Machine-learning estimates, not calculations

Compound	Case	Functional	Reaction energy gain for In_Hf(-1) + S_O(0) → In_Hf–S_O(-1) [eV]
ferroelectric orthorhombic HfO2	first-neighbour pair formed by a single S atom replacing O and In on the Hf sublattice	surrogate HSE06	0.48